Calculated results with some random noise added

At the approximate r2SCAN level, interstitial Ga diffusion in 4H-SiC (charge state +3) shows a migration barrier (within the (0 0 1) plane) of 1.39 eV.

According to approximate r2SCAN, interstitial Ag diffusion in rock-salt MgO (charge state +1) has a migration barrier (in all three dimensions) of 0.58 eV.

According to approximate HSE06, interstitial Hf diffusion in zinc-blende CdTe (charge state +4) has a migration barrier (in all three dimensions) of 1.58 eV.

At the approximate r2SCAN level, interstitial H diffusion in monoclinic ZrO₂ (charge state +1) shows a migration barrier (within the (1 0 0) plane) of 0.5 eV.

At the approximate HSE06 level, F migration by the interstitial mechanism in TiO2 [P42/mnm] (rutile, charge +1) (remark: At the highest saddle the closed shell isn't the lowest electronic state) shows a migration barrier (along [1 -1 0]) of 2.77 eV.

According to approximate r2SCAN, migration of the Pd_Mo–Vac_Mo pair in bcc Mo has a migration barrier (in all three dimensions) of 1.38 eV.

At the approximate r2SCAN level, Cu migration by the interstitial mechanism in WS2 [P63/mmc] (bulk 2H, charge +1) shows a migration barrier (within the (0 0 1) plane) of 0.55 eV.

According to approximate HSE06, Sb migration by the interstitial mechanism in BN [P63/mmc] (hexagonal, charge +1, unpaired electrons: 2) has a migration barrier (within the (0 0 1) plane) of 0.4 eV.

At the approximate r2SCAN level, interstitial Fe diffusion in diamond-cubic Si (charge state 0, unpaired electrons: 2) shows a migration barrier (in all three dimensions) of 0.72 eV.

At the approximate HSE06 level, interstitial Hf diffusion in ordered zinc-blende Si₀.₅Ge₀.₅ (charge state 0, unpaired electrons: 2) (remark: If the spin changes on the way, to 0 unpaired electrons, the barrier in HSE06 could be as low as 1.75 eV) shows a migration barrier (in all three dimensions) of 2.17 eV.

According to approximate r2SCAN, interstitial Mo diffusion in corundum Al₂O₃ (charge state +3, unpaired electrons: 3) (remark: 1 of the search's elastic bands or relaxations gave no result, which could hide a lower path) has a migration barrier (along [0 0 1]) of 4.22 eV.

According to approximate r2SCAN, Ru migration by the interstitial mechanism in GaN [P63mc] (wurtzite, charge +2) (remark: At the highest saddle the closed shell isn't the lowest electronic state; If the spin changes on the way, to 2 unpaired electrons, the barrier in r2SCAN could be as low as 2.25 eV; If the spin changes on the way, to 2 unpaired electrons, the barrier in HSE06 could be as low as 2.46 eV) has a migration barrier (within the (0 0 1) plane) of 2.19 eV.